tetragonal ordered Hg0.75Cd0.25S (I-42m, No. 121), (001) slab, from the bulk band edges by ML-r2SCAN+rVV10 => ionization energy 5.64 eV